# Approximate values from a learned model (not calculations)

Crystal & Symmetry & System & Functional & Remark & Result \\
\hline
amorphous 50.4Na$_{2}$O–40SiO$_{2}$–9.6Y$_{2}$O$_{3}$ (mol%) & - & - & ML-r²SCAN+rVV10 & a learned potential made the glass & tensile modulus 53 GPa \\
Cs$_{3}$SbSe$_{4}$ & Pnma, orthorhombic & - & ML-HSE06+D3 & - & predicted electronic band gap 2.59 eV \\
Ba4AlCuNi4S12 & Pmmm & - & ML-r²SCAN & - & bulk modulus B$_{0}$ 50.9 GPa \\
GaHf$_{4}$S$_{8}$ & F-43m, cubic & - & ML-r²SCAN+rVV10 & - & bare plasma frequency ω$_{pl}$ 2.36 eV \\
a-Sb$_{24}$Ga$_{14}$Ge$_{12}$Te$_{50}$ & - & - & ML-r²SCAN+D3 & a learned potential made the glass & predicted bandgap without tail states 1.05 eV \\
Sc$_{5}$SnS$_{4}$ (100) surface & I4/m, tetragonal & - & ML-r²SCAN+rVV10 & - & workfunction 3.18 eV \\
Sr$_{0.5}$Ca$_{0.5}$Hf$_{0.25}$Sn$_{0.75}$O$_{3}$/LaInO$_{3}$ interface grown on BiSc$_{0.25}$In$_{0.75}$O$_{3}$(001) & - & - & an ML model of a dielectric-dependent hybrid with spin–orbit coupling & this method failed a lab check & valence band offset (Sr$_{0.5}$Ca$_{0.5}$Hf$_{0.25}$Sn$_{0.75}$O$_{3}$ relative to LaInO$_{3}$) -0.75 eV \\
Tl2MgSnS4 & I-42m & - & ML-r²SCAN+rVV10 & without LO-TO splitting & highest phonon wavenumber at q = 0 (without LO–TO splitting) 379 1/cm \\
La2Ir2S7 & Pnnm & neutral Ir vacancy, Ir-rich & ML-r²SCAN+U & - & defect formation enthalpy ΔH$_{f}$ 2.63 eV \\
LaSc$_{2}$Sb$_{2}$N & P-1, triclinic & - & ML-r²SCAN+rVV10 & - & modulus of rigidity (G) 39.1 GPa \\
In$_{0.75}$Al$_{0.25}$As$_{0.875}$Sb$_{0.125}$/In$_{x}$Al$_{1-x}$Sb (x = 0.0625) interface grown on InP(001) & - & - & ML-HSE06 with spin–orbit coupling & this method failed a lab check & valence band offset (In$_{0.75}$Al$_{0.25}$As$_{0.875}$Sb$_{0.125}$ relative to In$_{0.0625}$Al$_{0.9375}$Sb) -0.38 eV \\
amorphous As33Ge11Se12Hf44 & - & - & ML-r²SCAN+rVV10 & a learned potential made the glass & energy of formation ΔE$_{f}$ -0.84 eV per atom \\
Mg$_{4}$Zn$_{4}$AgPd$_{16}$Au$_{7}$ & Pm, monoclinic & - & ML-r²SCAN & - & bulk modulus B$_{0}$ 148 GPa \\
Mn$_{5}$SnP & P4/mmm, tetragonal & - & ML-PBEsol with spin–orbit coupling & - & bulk resistivity at room temperature 73 μΩ·cm \\
GaAs/Al$_{x}$Ga$_{1-x}$As (x = 0.1875) interface grown on Al$_{0.375}$Ga$_{0.625}$P(001) & - & - & ML-HSE06 with spin–orbit coupling & this method failed a lab check & conduction band offset (Al$_{0.1875}$Ga$_{0.8125}$As relative to GaAs) 0.01 eV \\
MoB deposited on BeTe (110) & - & - & ML-r²SCAN & - & interface energy per unit area 2.05 J m-2 \\